# Surrogate-model predictions for materials that may not exist

ML-r²SCAN run on triclinic CeB4O6(OH)2Cl (space group #2) finished: specific heat at constant volume at 298 K = 0.62 J g⁻¹ K⁻¹
ML-r²SCAN run on hexagonal Zr5Sn6Ge6Pt6 (space group #193) finished: interband ε_2 at 3 eV = 18